Estimated by a model fitted to DFT

Compound	Space group	System	Method	Remark	Ε(+2/0) referenced to the valence band edge [eV]
ZnTe	F-43m	first-neighbour pair formed by I at a site normally held by Te and the Cl-on-Te substitution	ML-estimated HSE06	shallow levels aren't counted	1.46